Rough figures, taken from calculations and perturbed at random

{"formula": "polar orthorhombic HfO2", "case": "La-on-Hf substitution adjacent to Si substituting for Hf", "xc": "approximate HSE06", "remark": "the host may rearrange around La_Hf–Si_Hf(+2); the host may rearrange around La_Hf(+1)", "association energy for La_Hf(+1) + Si_Hf(+1) → La_Hf–Si_Hf(+2) [eV]": 0.72}
{"formula": "Hf0.5Zr0.5O2 in hafnia's polar orthorhombic form, with Hf and Zr in alternate (001) planes", "case": "La_Zr-Sc_Hf pair", "xc": "approximate HSE06", "transition level below conduction band (0/-2) [eV]": 4.28}